Properties predicted by machine learning for possibly hypothetical materials (not simulated directly).

[ML-r2SCAN with HSE06's shift] amorphous Ge–As–Te (28 at.% Ge, 12 at.% As and 60 at.% Te) (remark: a learned potential made the glass; this method failed a lab check): estimated optical band gap (Tauc) = 0.57 eV
[ML-r2SCAN+rVV10 with HSE06 band edges] tantalum diboride (0001) on indium disilicate (010) (remark: this method failed a lab check): n-type SBH = 0.56 eV